To the reader: each result here is what a machine-learned model estimates the named functional would give, not a calculation or measurement. Some random noise has been added.

The total vacancy-dopant binding energy that surrogate HSE06 assigns to a cluster of one Al and one Sn substituted next to a vacancy in silicon (remark: all defects neutral) is 2.4 eV.
The interstitial-to-cluster binding energy that surrogate HSE06 assigns to germanium containing the Nb interstitial attached to a cluster of four Mg substituted next to a vacancy (remark: all defects neutral) is 1.9 eV.
At the surrogate r2SCAN level, the relaxed separation work (lower of the values for leaving the impurity on the film or on the substrate) for Ta(110) deposited over C at an areal density of 2.8 nm^-2 on ZrO2-ended BaZrO3(001) (cubic perovskite structure) (remark: not checked against measurements) is 1.5 J/m2.
For a system consisting of the Au interstitial as a nearest neighbour of F at a site normally held by O in cuprite Cu2O (remark: all defects neutral), the surrogate HSE06 defect-defect binding energy is 3.0 eV.
If surrogate r2SCAN is used for a substitutional Bi atom in the interfacial region of NbGe2/Si(001) (remark: an idealized interface), the resulting segregation energy (energy change on moving the dopant from inside the semiconductor to its most stable interface site) is -1.2 eV.
Surrogate r2SCAN | the Pt interstitial placed at the Ti3Cu4-on-Si(110) interface (remark: an idealized interface) | segregation energy (best interface site versus semiconductor bulk, negative values favour pile-up) | -2.9 eV
Our surrogate HSE06 estimate of the binding energy (neutral pair relative to its separate neutral parts, positive if bound) for Si containing a substitutional W atom and Ag on the Si sublattice as nearest neighbours is 0.6 eV.
Our surrogate HSE06 estimate of the neutral binding energy (referenced to the two isolated neutral defects, positive if pairing is favoured) for the nearest-neighbour pair of a single Br atom replacing O and the Ru interstitial in HfO2 (Pca21) is -0.59 eV.
With surrogate r2SCAN+rVV10, the interfacial work of separation for the Cu(111)/anti-anatase-type Mo2N(001) boundary decorated with 3.7e14 N atoms per square centimetre (remark: this method has passed no lab check, and failed one on pairs that react) is about 2.10 J/m2.
Using surrogate r2SCAN, we find that the relaxed work of separation for the Pt(111)/andalusite-type Al2SiO5(001) interface with 5.7e14 atoms/cm² of O (remark: not checked against measurements) is about 0.8 J/m2.
[surrogate HSE06] The binding energy of the added interstitial for a vacancy whose nearest neighbours include four Sn in Ge after capturing Ag at an interstitial site (remark: all defects neutral) is about 2.0 eV.
With surrogate r2SCAN, the segregation energy (negative when the best interface site is more stable than a site inside the semiconductor) for one Fe atom in an interstitial position sitting between the Hf5Si3 film and the Si(111) surface (remark: an idealized interface) is -3.3 eV.
Checked the surrogate HSE06 neutral-pair binding energy for H at a site normally held by Ge and substitutional Ti in adjacent positions in the Ge lattice and got 1.8 eV.
The pair dissociation energy (energy needed to split the neutral pair into isolated neutral defects) for one Na atom in place of a host Ge atom with a single Si vacancy as its nearest neighbour in SiGe, ordered as zinc blende (the real alloy is random), according to surrogate HSE06, is 2.7 eV.
If you need the pair binding strength (energy by which the neutral pair lies below its separate neutral constituents) for bulk 2H-WSe2 with Si occupying one Se site sitting right next to a single B interstitial, surrogate HSE06 gives 1.96 eV.
The binding energy (separated minus paired, all defects neutral) obtained with surrogate HSE06 for a single Ba atom replacing Si directly beside the As-on-Si substitution in SiGe is 1.3 eV.
For a complex of substitutional Ba on the Ge site and one N atom in an interstitial position at nearest-neighbour separation in SiGe, surrogate HSE06 gives the binding energy (cost of moving the two defects far apart, all species neutral) as 2.67 eV.
If surrogate HSE06 is used for a monovacancy with two As and one S substituted in its first shell in Si, the resulting total binding energy (neutral cluster relative to all its separate neutral parts, positive if bound) is 6.1 eV.
